These calculated values have been blurred a little, so none is exact

monoclinic HfO2, pair made of F incorporated on the O sublattice and Al incorporated on the Hf sublattice by approximate HSE06 → binding energy of the complex (positive = bound) for Al_{Hf}⁰ + F_{O}⁺¹ ⇌ (Al_{Hf}–F_{O})⁺¹ 0.62 eV
theta-Al2O3, pair made of Hf incorporated on the Al sublattice and Hf incorporated on the Al sublattice by approximate HSE06 (remark: the host may rearrange around Hf_Al–Hf_Al(-2)) → binding energy of the complex (positive = bound) for Fermi level at the conduction band minimum 0.76 eV